Estimated by a model fitted to DFT

## tetragonal TaTe4 (100)/cubic SrTe (100) interface
surrogate r2SCAN+rVV10 results
remark: this method failed a lab check: work of separation
ideal work of separation: 0.3 J m-2

## P6/mmm AlB2(0001) on Pnma NiGe(001)
surrogate r2SCAN+rVV10 results
ideal work of separation: 2.4 J m-2

## tetragonal TaP (101)/orthorhombic CsCuO (110) interface
surrogate r2SCAN+rVV10 results
remark: this method failed a lab check: work of separation
ideal work of separation: 0.8 J m-2

## CsCl-type TbZn (100)/cubic HfC (100) interface
surrogate r2SCAN+rVV10 results
ideal work of separation: 2.5 J m-2

## cubic Nb3Sn (110)/orthorhombic BiVO4 (010) interface
surrogate r2SCAN+rVV10 results
remark: this method failed a lab check: work of separation
ideal work of separation: 2.6 J m-2

## cubic MgSe (100)/orthorhombic perovskite NaMgF3 (010) interface
surrogate r2SCAN+rVV10 results
ideal work of separation: 0.9 J m-2

## orthorhombic Nb2B3 (010)/cubic Mg2Sn (110) interface
surrogate r2SCAN+rVV10 results
remark: this method failed a lab check: work of separation
ideal work of separation: 2.3 J m-2

## cubic ScNiBi (110)/rhombohedral CuInO2 (01-12) interface
surrogate r2SCAN+rVV10 results
ideal work of separation: 1.9 J m-2

## cubic NbN (100)/NaCl-type NaH (100) interface
surrogate r2SCAN+rVV10 results
remark: this method failed a lab check: work of separation
ideal work of separation: 0.7 J m-2

## monoclinic CuAl (001)/cubic Xe (100) interface
surrogate r2SCAN+rVV10 results
remark: this method failed a lab check: work of separation
ideal work of separation: 0.2 J m-2

## cubic AlP (110)/tetragonal CuGaS2 (101) interface
surrogate r2SCAN+rVV10 results
ideal work of separation: 0.9 J m-2

## D8m V5Si3 (110)/rhombohedral BaTiO3 (11-20) interface
surrogate r2SCAN+rVV10 results
remark: this method failed a lab check: work of separation
ideal work of separation: 2.3 J m-2

## orthorhombic FeB (001)/monoclinic SrAl4O7 (100) interface
surrogate r2SCAN+rVV10 results
remark: this method failed a lab check: work of separation
ideal work of separation: 0.8 J m-2

## α-Al (111)/cubic KBr (110) interface
surrogate r2SCAN+rVV10 results
remark: this method failed a lab check: work of separation
ideal work of separation: 0.3 J m-2

## trigonal PtSe2 (0001)/hexagonal Pt2Ge (10-10) interface
surrogate r2SCAN+rVV10 results
ideal work of separation: 1.4 J m-2

## bcc Nb (110)/L21 Co2MnAl (100) interface
surrogate r2SCAN+rVV10 results
ideal work of separation: 4.8 J m-2

## tetragonal LuPO4 (100)/cubic AlSb (110) interface
surrogate r2SCAN+rVV10 results
ideal work of separation: 1 J m-2

## Rh (111) on top of ScN (001)
surrogate r2SCAN+rVV10 results
remark: this method failed its lab check
ideal work of separation: 2.5 J m-2

## I4/mmm Gd2BiO2(001) on Fm-3m NbN(100)
surrogate r2SCAN+rVV10 results
ideal work of separation: 2 J m-2

## P4/mmm TiAl(001) on I41/a SrWO4(001)
surrogate r2SCAN+rVV10 results
remark: this method failed a lab check: work of separation
ideal work of separation: 1.9 J m-2

## Pm-3m CsPbF3(100) on Fddd InOF(011)
surrogate r2SCAN+rVV10 results
ideal work of separation: 1 J m-2

## cubic HoTl (110)/bcc Nb (110) interface
surrogate r2SCAN+rVV10 results
ideal work of separation: 3 J m-2

## tetragonal TiH2 (112)/trigonal SnS2 (0001) interface
surrogate r2SCAN+rVV10 results
remark: this method failed a lab check: work of separation
ideal work of separation: 1.3 J m-2

## hexagonal Pt2B (0001)/hexagonal PbI2 (0001) [4H polytype] interface
surrogate r2SCAN+rVV10 results
remark: this method failed a lab check: work of separation
ideal work of separation: 0.6 J m-2

## hexagonal Zr (0001)/L12 VIr3 (111) interface
surrogate r2SCAN+rVV10 results
ideal work of separation: 5.4 J m-2

## monoclinic Pt3Si (11-1)/foordite SnNb2O6 (100) interface
surrogate r2SCAN+rVV10 results
remark: this method failed a lab check: work of separation
ideal work of separation: 1.3 J m-2

## L12 HfIr3 (110)/cubic ScPd3 (100) interface
surrogate r2SCAN+rVV10 results
ideal work of separation: 4.8 J m-2

## I4/m Zr5Te4(100) on Fm-3m Cu(110)
surrogate r2SCAN+rVV10 results
ideal work of separation: 1.2 J m-2

## CrB-type NiB (110)/hexagonal Nd2O3 (0001) interface
surrogate r2SCAN+rVV10 results
remark: this method failed a lab check: work of separation
ideal work of separation: 1.4 J m-2

## cubic Laves phase NdPt2 (110)/α-CdP2 (100) interface
surrogate r2SCAN+rVV10 results
remark: this method failed a lab check: work of separation
ideal work of separation: 1.8 J m-2

## monoclinic Ni3Sn4 (001)/rhombohedral Bi2Se3 (0001) interface
surrogate r2SCAN+rVV10 results
remark: this method failed a lab check: work of separation
ideal work of separation: 0.6 J m-2

## tetragonal NbAs (101)/face-centered cubic Ag (111) interface
surrogate r2SCAN+rVV10 results
ideal work of separation: 1.9 J m-2